README: all listed values are machine-learned estimates of what the stated method would give and should not be cited as calculations or measurements. Some random noise has been added.

Modelling O on the Si sublattice as a nearest neighbour of an interstitial Hf atom in silicon (remark: all defects neutral) with ML-HSE06, one finds that the defect-defect binding energy is 2.84 eV.
The ML-HSE06 value of the incremental interstitial binding energy for Ge (Fd-3m) containing an extra Li atom between lattice sites attached to a single BiV defect (remark: all defects neutral) is 1.5 eV.
The short answer is that the ML-HSE06 pair binding energy for a pair of adjacent defects in SiGe, ordered as zinc blende (the real alloy is random) comprising B at a site normally held by Ge and an interstitial Pd atom (remark: all defects neutral) is 1.1 eV.
We report the ML-HSE06 pairwise binding energy for Ru on the Si sublattice paired with a single Ti atom replacing Si at nearest-neighbour distance in Si (Fd-3m) (remark: all defects neutral) as 0.99 eV.
Next is Ge (Fd-3m) containing Au at an interstitial site attached to the SV cluster (remark: all defects neutral), where ML-HSE06 puts the stepwise interstitial binding energy at about 4.2 eV.
ML-HSE06 puts the capture energy (drop in energy on adding one neutral interstitial to the neutral cluster) for the Cl interstitial attached to a vacant site bordered by four Te in substitutional positions in silicon at 0.62 eV.
With exchange and correlation described by ML-HSE06, the total cluster binding energy for a monovacancy with two P and one S substituted in its first shell in germanium (remark: all defects neutral) is 4.8 eV.
The capture energy (drop in energy on adding one neutral interstitial to the neutral cluster) for the Pd interstitial held at the Be4V complex in silicon, according to ML-HSE06, is 2.5 eV.
Estimated interstitial trapping energy for the complex formed when an interstitial Ti atom joins the dopant-decorated vacancy Sb2V in Si (remark: all defects neutral) (ML-HSE06): 2.3 eV.
Within the ML-HSE06 approximation, the trapping energy (energy released when the neutral cluster binds one more neutral interstitial) for a single W interstitial added to a single Se2V defect in silicon takes the value 2.2 eV.
The pair binding energy (energy of the isolated neutral defects minus that of the neutral pair) that ML-HSE06 assigns to the first-neighbour pair formed by an interstitial Nb atom and the Li-on-Si substitution in SiGe (F-43m) is 2.4 eV.
The defect-pair binding energy (all species neutral, positive for attraction) that ML-HSE06 assigns to the Ta-on-Ge substitution paired with the Sc_Ge substitutional defect at nearest-neighbour distance in SiGe, ordered as zinc blende (the real alloy is random) is 1.6 eV.
Within ML-HSE06, the binding energy (neutral pair relative to its separate neutral parts, positive if bound) for the 1NN complex of an extra B atom between lattice sites with an extra Al atom between lattice sites in Ge comes to 2.02 eV.
In the ML-HSE06 description of a single AsBe3V defect in germanium, the overall cluster binding energy (all species neutral, positive when more stable than the fully separated parts) is 3.7 eV.
The ML-HSE06 data give the interstitial detachment energy (cost of moving the added interstitial far from the cluster, all species neutral) for the defect in Ge (Fd-3m) made by adding the Ru_i defect to a dopant-vacancy complex of composition SV as about 3.04 eV.
Entry for the S interstitial immediately neighbouring Ga on the Ge sublattice in germanium: ML-HSE06 defect-pair binding energy (all species neutral, positive for attraction) = about 0.9 eV.
ML-HSE06 puts the association energy (energy released on pairing, with all species neutral) for the Cd-on-Ge substitution paired with F at a site normally held by Ge at nearest-neighbour distance in Ge at 2.0 eV.
